These calculated values have been blurred a little, so none is exact.

For He hopping between interstitial positions in rutile tin dioxide (charge state 0), the approximate r2SCAN upper bound on the migration barrier (in all three dimensions) is about 1.02 eV.
If you need the binding energy (positive if they attract) (Nb_Zr(0) + v_O(+1) → Nb_Zr–v_O(+1)) for the Nb–vacancy complex (NbZr–VO) in baddeleyite (zirconia), approximate HSE06 gives 0.5 eV.
Approximate PBE0 predicts the transition level above valence band (0/-2) for the Mg–Si complex (MgHf–SiHf) in HfO<sub>2</sub> (hafnium oxide) (Pca2<sub>1</sub>) (remark: the host may rearrange around Mg_Hf–Si_Hf(0)) to be about 2.1 eV.
Going by approximate r2SCAN (Ansatz, on VASP's structure), the segregation energy from the bulk for sample 3 of the contact of amorphous Ni<sub>0.50</sub>Si<sub>0.50</sub> on silicon with Si replaced by As at plane 2, site 1 (4 Si neighbours) should be -0.9 eV.
In the case of a bilayer with MoTeS on top of ZrSe<sub>2</sub> (remark: this method failed a lab check: barrier for holes), the hole barrier from the lower sheet into the upper from approximate r2SCAN+rVV10 with HSE06 band edges is 0.25 eV.
In the case of the F–N complex (FO–NO) in tetragonal tin monoxide, the binding energy (positive if they attract) (between neutral defects) from approximate HSE06 is 1.20 eV.
For the hole barrier from the first layer into the second for the interface of ZnS<sub>0.375</sub>Se<sub>0.625</sub> with Al<sub>0.875</sub>Ga<sub>0.125</sub>P<sub>0.6875</sub>Sb<sub>0.3125</sub>, strained to Ge (110), the approximate HSE06 + SOC value is -1.1 eV.
For a-Ti<sub>0.50</sub>(Si,Ge)0.50/Si<sub>0.5</sub>Ge<sub>0.5</sub> (contact sample 22, dopant: Sb on Ge, plane 5, site 3, NN: 2 Ge, 2 Si), approximate r2SCAN (VASP, relaxed, k points: 4, spin orbit: False) gives the shift of the electron barrier as about -0.88 eV.
